Machine-learning estimates, not calculations

surrogate HSE06 run on zinc-blende GaAs, Si-on-Ga substitution paired with the Nb_Ga substitutional defect at nearest-neighbour distance (remark: shallow levels aren't counted) finished: +3/+2 thermodynamic level (from VBM) = 0.11 eV
estimated HSE06 run on bixbyite In2O3 (Ia-3), substitutional tellurium on the oxygen sublattice next to tungsten substituting for indium (remark: shallow levels aren't counted) finished: +7/+5 ionization level above the VBM = 0.11 eV
ML-predicted HSE06 run on crystalline InGaZnO4, with Ga and Zn ordered in rows, substitutional Zn on the Ga site immediately neighbouring one Y atom in place of a host In atom (remark: shallow levels aren't counted) finished: transition level above valence band (0/-1) = 0.65 eV
estimated HSE06 run on m-HfO2, B on Hf's site next to Sn on Hf's site (remark: shallow levels aren't counted) finished: transition level for 0/-1 relative to the VBM = 0.99 eV
ML-predicted HSE06 run on 4H-SiC, C at a Si site paired with Ti at a C site (remark: shallow levels aren't counted) finished: thermodynamic +2/+1 level above the valence band = 0.54 eV
ML-predicted HSE06 run on ZnTe (F-43m), F on the Te sublattice and Si on the Zn sublattice side by side (remark: shallow levels aren't counted) finished: transition level above valence band (+3/+1) = 0.51 eV
ML-HSE06 run on 2H-WSe2, F_Se-Re_W pair (remark: shallow levels aren't counted) finished: transition level above valence band (+2/+1) = 0.23 eV
estimated HSE06 run on diamond-cubic germanium, vanadium in an interstitial position adjacent to a substitutional Sn atom (remark: shallow levels aren't counted) finished: (+1/0) charge transition level above the VBM = 0.7 eV
ML-estimated HSE06 run on rutile SnO2 (P42/mnm), La_Sn-Be_i complex (remark: shallow levels aren't counted) finished: +2/+1 level, VBM-referenced = 0.08 eV
estimated HSE06 run on wurtzite GaN (P63mc), As substituting for Ga with W substituting for Ga as its nearest neighbour (remark: shallow levels aren't counted) finished: transition level above valence band (+2/+1) = 2.07 eV
estimated HSE06 run on tetragonal SrTiO3, Si on Sr's site next to interstitial H (remark: shallow levels aren't counted) finished: transition level above valence band (+3/+1) = 2.91 eV
estimated HSE06 run on Si-I, Pt at a site normally held by Si and Ni at an interstitial site side by side (remark: shallow levels aren't counted) finished: thermodynamic 0/-1 level above the valence band = 0.82 eV